Surrogate-model predictions

tetragonal Ti2N(110) with a hexagonal Ti2AlC(0001) overlayer / surrogate r2SCAN+rVV10 / work of separation: 3.43 J/m^2
trigonal Te(10-10) with a tetragonal Ta2Si(211) overlayer / surrogate r2SCAN+rVV10 (remark: this method failed a lab check: work of separation) / work of separation: 2.17 J/m^2
rhombohedral NiS(10-11) with a cubic ZrRu(110) overlayer / surrogate r2SCAN+rVV10 / work of separation: 3.1 J/m^2
I4/mmm NbGa3(112) on Pm-3m MgPd(110) / surrogate r2SCAN+rVV10 / work of separation: 2.59 J/m^2
hexagonal YB2(11-20) with a cubic CoSi(100) overlayer / surrogate r2SCAN+rVV10 / work of separation: 2.66 J/m^2
cubic LiCl(100) with a tetragonal CoSn2(101) overlayer / surrogate r2SCAN+rVV10 (remark: this method failed a lab check: work of separation) / work of separation: 0.22 J/m^2
cubic Ag2O(100) with an orthorhombic Gd3NbO7(010) overlayer / surrogate r2SCAN+rVV10 / work of separation: 1.65 J/m^2
monoclinic ZrTe3(001) with a hexagonal Cr2AlC(0001) overlayer / surrogate r2SCAN+rVV10 / work of separation: 1.92 J/m^2
Mo(110) on SrMoO4(112) (scheelite structure) / surrogate r2SCAN+rVV10 (remark: this method failed a lab check: a work of adhesion's change between two substrates) / work of separation: 1.32 J/m^2
hexagonal Pd2Si(10-10) with an orthorhombic AuSn4(110) overlayer / surrogate r2SCAN+rVV10 / work of separation: 2.19 J/m^2
I-42m V3S(110) on Pm-3m MgAg(110) / surrogate r2SCAN+rVV10 / work of separation: 2.01 J/m^2
Au(001) on Mo-terminated Mo2B(001) (CuAl2 type) / surrogate r2SCAN+rVV10 (remark: this method has passed no lab check, and failed one on pairs that react) / work of separation: 3.8 J/m^2
hexagonal LaGa2(10-11) with a CsCl-type TmTl(110) overlayer / surrogate r2SCAN+rVV10 / work of separation: 1.84 J/m^2
cubic LuPd(100) with a hexagonal BaAg5(0001) overlayer / surrogate r2SCAN+rVV10 / work of separation: 2.38 J/m^2
P42/mnm MoO2(101) on P63/mmc Nb2AlC(0001) / surrogate r2SCAN+rVV10 / work of separation: 3.95 J/m^2
monoclinic Ba2ZnO3(001) with a marcasite-type NiSb2(010) overlayer / surrogate r2SCAN+rVV10 (remark: this method failed a lab check: work of separation) / work of separation: 0.99 J/m^2